Calculated results with some random noise added

Crystal  System  Functional  Remark  +1/-1 ionization level above the VBM [eV]
monoclinic HfO2  Mg_Hf-Nb_Hf complex  approximate HSE06  the host may rearrange around Mg_Hf–Nb_Hf(+1)  1.02